Estimates from a network trained on simulations for materials that may not exist

1. NaC$_6$Br$_5$ (#182), vacant C site, Δμ at the growth limit of lowest defect ΔH$_f$: ML-r2SCAN+rVV10 with HSE06 band edges (remark: further charges may be stable) formation energy with Fermi level in mid gap 2.28 eV
2. Ti3Co4C5 (R-3m), (01-18) surface: ML-r2SCAN surface energy 1.77 J/m²
3. Ga$_5$As$_3$Te$_3$ (#8), temperature: 300: ML-r2SCAN mean lattice thermal conductivity with one isotope of each element at 300 K by the Boltzmann equation in r2SCAN 7.8 W/(m K)
4. GaN(0001)–Ta$_5$Si$_3$ interface: ML-r2SCAN with HSE06 band edges (remark: this method failed a lab check) electron barrier 0.99 eV
5. MgCr2Se4 (C2/m): ML-r2SCAN electronic permittivity by r2SCAN 9.7
6. amorphous Mg-doped SiO$_2$ (13 cation % Mg): an ML model of a learned potential density 2.25 g/cm³
7. Al$_2$InSb$_3$ (#9), Mg replacing In: ML-r2SCAN+rVV10 with HSE06 band edges (remark: further charges may be stable) transition level above valence band (0/-1) 0.02 eV
8. MnSi on AlGaN2(10-10): ML-r2SCAN with HSE06 band edges (remark: this method failed a lab check) electron barrier 1.65 eV
9. P6/mmm YB2(11-20) on Pnma MgB4(101): ML-r2SCAN+rVV10 with HSE06 band edges (remark: this method failed a lab check) electron barrier 0.75 eV
10. Im$\bar{3}$m Cr(110)/Pnma Sb$_2$Se$_3$(100): ML-r2SCAN+rVV10 (remark: this method failed a lab check) work of separation 2.41 J/m²
11. a-Hf$_{14.9}$Zr$_{13.8}$La$_{9.6}$O$_{42}$N$_{19.8}$: ML-r2SCAN (remark: a learned potential made the glass) static dielectric constant 25.2
12. Au$_{11}$Sc$_3$N$_3$O$_3$ (#99): ML-r2SCAN mean linear thermal expansion at 300 K 10.4 ppm/K
13. In$_{0.625}$Al$_{0.375}$As$_{0.8125}$Sb$_{0.1875}$/In$_{0.6875}$Al$_{0.1875}$Ga$_{0.125}$As$_{0.125}$P$_{0.875}$ interface on a (001) InP substrate: ML-HSE06 + SOC (remark: this method failed a lab check) electron barrier from the first layer into the second 0.14 eV
14. C2/c BiVO$_4$(010) covered by Im$\bar{3}$m Fe(110): ML-r2SCAN+rVV10 with HSE06 band edges (remark: this method failed a lab check) electron barrier 0.42 eV
15. SnMgP$_2$ (#55), P self-interstitial: ML-HSE06 (remark: further charges may be stable) transition level above valence band (+1/0) 0.91 eV
16. C$_5$H$_8$O$_5$ (#5): ML-r2SCAN+rVV10 energy of formation -0.63 eV per atom